Throughout this document, values are a machine-learned model's estimates of what the named functional would produce, not calculations or measurements. Some random noise has been added.

Next is an interstitial Li atom and the Mn interstitial in adjacent positions in the Si lattice, where ML-predicted HSE06 puts the neutral-pair binding energy (positive when the pair is more stable than its separate neutral parts) at 0.7 eV.
The ML-predicted HSE06 value of the defect-defect binding energy for the C_Si substitutional defect in the first coordination shell of an interstitial N atom in SiGe, ordered as zinc blende (the real alloy is random) (remark: all defects neutral) is 0.9 eV.
The binding energy (separated minus paired, all defects neutral) obtained with ML-predicted HSE06 for Mo on the Si sublattice immediately neighbouring Ru on the Si sublattice in Si is 1.3 eV.
According to ML-predicted HSE06, the binding energy (separated minus paired, all defects neutral) for Mn at an interstitial site next to Al substituting for Ge in SiGe (F-43m) equals 1.50 eV.
